The following values are all machine-learning estimates of the named functional's results, rather than calculations or measurements. Some random noise has been added.

The surrogate r²SCAN+rVV10 value of the work of separation (relaxed, with the impurity staying on whichever surface gives the lower energy) for W(110) in contact with TiN(110) across an interface containing F at an areal density of 3.3 nm^-2 (remark: this method has passed no lab check, and failed one on pairs that react) is about 1.5 J m⁻².
For the association energy for neutral pair from neutral constituents (energy released on pairing) of a Sb–W defect pair (Sb_Si–W_Si) in elemental silicon, surrogate DFT-HSE06 yields 1.38 eV.
If surrogate DFT-r2SCAN is used for a single Ni interstitial at an interface site in the Ni₃Si (Cu3Au type)/Ge(110) stack (remark: an idealized interface), the resulting best-site segregation energy (interface minus semiconductor interior) is -1.8 eV.
The surrogate DFT-HSE06 value of the binding energy of the added interstitial for W at an interstitial site attached to a cluster of two Be substituted next to a vacancy in diamond cubic Si (remark: all defects neutral) is 2.56 eV.
The value we adopt for the surrogate DFT-HSE06 binding energy (positive if they attract) (between neutral defects) of a defect pair of substitutional tantalum on the aluminum site and substitutional sulfur on the nitrogen site in 2H-aluminum nitride is 0.0 eV.
Result for the F_i-Zn_i associate in zinc-blende gallium antimonide, surrogate DFT-HSE06 level, pair binding energy for neutral defects (positive = bound): 1.1 eV.
When H at an interstitial site placed at the Rh-on-Si(001) interface (remark: an idealized interface) is treated with surrogate DFT-r2SCAN, the interfacial segregation energy is about -1.1 eV.
Method: surrogate DFT-HSE06; property: association energy (> 0 is attractive) for neutral defects; structure: the (F(Ge)–Oᵢ) defect complex in zinc-blende SiGe (F-43m, no. 216, atomically ordered alloy); value: 2.3 eV.
